Estimated by a model fitted to DFT

ML-predicted r2SCAN+rVV10 gives HfH2 (112) (I4/mmm) on a Mo (100) (Im-3m) substrate a work of separation of 4.36 J/m².
ML-predicted r2SCAN+rVV10 predicts that Im-3m V(110) on R-3m Sr2NI(11-20) (remark: this method failed a lab check: work of separation) has a work of separation of 1.55 J/m².
ML-predicted r2SCAN+rVV10 gives rutile-type MgF2 (100) with an Al3Sc (111) overlayer (remark: this method failed a lab check: a work of adhesion's change between two substrates) a work of separation of 0.33 J/m².
ML-predicted r2SCAN+rVV10 gives Na (111) (Im-3m) on a WSi2 (110) (I4/mmm) substrate a work of separation of 1.34 J/m².
ML-predicted r2SCAN+rVV10 predicts that Im-3m Cs(111) on P63mc CdSe(0001)A (remark: this method failed a lab check: work of separation) has a work of separation of 0.94 J/m².
ML-predicted r2SCAN+rVV10 gives rock salt-type NbC (001) with a CuAu (101) overlayer (remark: this method has passed no lab check, and failed one on pairs that react) a work of separation of 1.95 J/m².
ML-predicted r2SCAN+rVV10 predicts that K2PdCl4 (111) (P4/mmm) on a RbYS2 (10-11) (R-3m) substrate has a work of separation of 0.61 J/m².
ML-predicted r2SCAN+rVV10 predicts that fluorite-type CeO2 (111) with a Sr (001) overlayer (remark: this method failed a lab check: a work of adhesion's change between two substrates) has a work of separation of 1.76 J/m².